crystal	method	remark	result
amorphous HfxTi1−xO2 (x = 0.6)–Si3Ge interface	ML-r2SCAN with hybrid band edges	a learned potential made the glass; this method failed a lab check	conduction band discontinuity (Hf0.6Ti0.4O2 minus Si3Ge) 0.92 eV
interface between Ag (001) and scheelite-type BaWO4 (001)	ML-r2SCAN+rVV10 with HSE06 band edges	-	barrier height Φ_Bn 1.94 eV